Properties predicted by machine learning.

ML-r²SCAN gives a dilute Co solute in Zr (space group P6/mmm) an impurity solution energy relative to its pure element of 0.89 eV.
ML-r²SCAN predicts that K2TiAl2GeO8 (space group Cm) has an ε_inf of 3.00.
ML-r²SCAN predicts that Y₃Al₄Cu₉Ag (space group P2₁/m) has a Drude plasma energy ħΩ_p of 3.93 eV.
ML-r²SCAN gives LaGaO₃ (space group Pnma) a r2SCAN-BTE orientationally averaged lattice thermal conductivity at 300 K in the isotopically pure limit of 5.0 W/(m·K).